Surrogate-model predictions

{"formula": "ZrSiO4", "sg": "I41/amd", "case": "nearest-neighbour pair of Hf on the Si sublattice and Mo substituting for Zr", "xc": "ML-estimated HSE06", "remark": "shallow levels aren't counted", "transition level for +1/0 relative to the VBM [eV]": 3.49}
{"formula": "ferroelectric orthorhombic HfO2", "case": "W on the Hf sublattice with Ti on the Hf sublattice as its nearest neighbour", "xc": "ML-predicted HSE06", "binding energy (positive if they attract) (between neutral defects) [eV]": 0.13}
{"formula": "wurtzite AlN", "case": "nearest-neighbor pair of a Sn_Al substitution and a S_N substitution", "xc": "surrogate HSE06", "reaction energy gain for S_N(0) + Sn_Al(-1) → S_N–Sn_Al(-1) [eV]": 1}
{"formula": "quartz-type GeO2", "case": "Na substituting for Ge paired with a Se_O substitution", "xc": "ML-predicted HSE06", "remark": "shallow levels aren't counted", "ε(+3/+2) − E_V [eV]": 1.25}
{"formula": "wurtzite GaN", "sg": "P63mc", "case": "Te_N substitutional defect in the first coordination shell of F on the N sublattice", "xc": "surrogate HSE06", "Fermi-level-dependent binding energy at the conduction band's bottom [eV]": 1}
{"formula": "2H-WS2", "sg": "P63/mmc", "case": "Ga_W-V_S complex", "xc": "surrogate HSE06", "remark": "shallow levels aren't counted", "-1/-2 level relative to the VBM [eV]": 0.56}
{"formula": "4H-SiC", "sg": "P63mc", "case": "Zn atom occupying a C site paired with a C atom at an interstitial site", "xc": "ML-HSE06", "neutral binding energy [eV]": 3.51}
{"formula": "m-ZrO2", "case": "first-neighbour pair formed by Ta at a site normally held by Zr and a single Re atom replacing Zr", "xc": "ML-estimated HSE06", "binding energy (positive if they attract) (between neutral defects) [eV]": 0.21}
{"formula": "β-Ga2O3", "sg": "C2/m", "case": "Li on Ga's site next to Mo on Ga's site", "xc": "surrogate HSE06", "remark": "shallow levels aren't counted", "distance of the +1/0 level below the conduction band [eV]": 2.23}
{"formula": "ZnS", "case": "As substituting S and migrating via a S vacancy in charge state -1, zinc-blende", "xc": "estimated r2SCAN", "migration enthalpy [eV]": 2.64}
{"formula": "rhombohedral LaAlO3", "case": "substitutional Ti on the Al site adjacent to Re substituting for Al", "xc": "surrogate HSE06", "defect-pair binding energy for Re_Al(+2) + Ti_Al(+1) → Re_Al–Ti_Al(+3) [eV]": -0.12}
{"formula": "silicon", "case": "vacancy of Si next to interstitial Cu", "xc": "surrogate HSE06", "remark": "shallow levels aren't counted", "location of ε(+1/0) above the valence band edge [eV]": 0.23}
{"formula": "zinc-blende AlAs", "case": "Ta on the Al sublattice and one Sn atom in place of a host Al atom on neighbouring sites", "xc": "ML-predicted HSE06", "remark": "shallow levels aren't counted", "ε(+3/+2) above the valence band maximum [eV]": 0.56}
{"formula": "rutile TiO2", "case": "H interstitial and Se at a site normally held by O side by side", "xc": "surrogate HSE06", "remark": "shallow levels aren't counted", "transition level above valence band (+5/+3) [eV]": 0.78}
{"formula": "bixbyite Y2O3", "case": "B on Y's site next to Si on Y's site", "xc": "estimated HSE06", "binding energy (positive if they attract) (B_Y(-2) + Si_Y(-1) → B_Y–Si_Y(-3)) [eV]": 1}
{"formula": "zinc-blende GaP", "case": "I_P substitution next to a Nb atom occupying a Ga site", "xc": "ML-HSE06", "binding energy for I_P(0) + Nb_Ga(0) → I_P–Nb_Ga(0) [eV]": 1.01}